Rough figures, taken from calculations and perturbed at random

| formula | space group | system | theory | remark | result |
|---|---|---|---|---|---|
| beta-gallia | C2/m | Ca-Cl pair (Ca_Ga–Cl_O) | approximate HSE06 hybrid DFT | - | complex binding energy (positive means attraction) for (Ca_Ga-Cl_O)¹⁺ from Ca_Ga⁰ + Cl_O¹⁺ 0.2 eV |
| HfO2 | Pca21 | Al on Hf's site next to Mg on Hf's site | approximate HSE06 hybrid DFT | the host may rearrange around Al_Hf–Mg_Hf(0); the host may rearrange around Mg_Hf(0) | complex binding energy (positive means attraction) for (Al_Hf-Mg_Hf)⁰ from Al_Hf⁰ + Mg_Hf⁰ 1.18 eV |
| monoclinic ZrO2 | P21/c | Al on Zr's site next to Si on Zr's site | approximate HSE06 hybrid DFT | the host may rearrange around Al_Zr–Si_Zr(+1); the host may rearrange around Al_Zr–Si_Zr(+2) | E(2+/1+) - E_VBM 0.14 eV |
| wurtzite GaN | P63mc | C on N's site next to Zn on Ga's site | approximate HSE06 hybrid DFT | - | E(1-/2-) - E_VBM 2.35 eV |
| corundum aluminium oxide | R-3c | interstitial Si (Si_i) diffusion, net charge +4 | approximate r2SCAN meta-GGA | r2SCAN's barrier changed by +0.51 eV from the smaller supercell to the larger, so it may not be converged in the cell's size | 3D migration barrier 3.07 eV |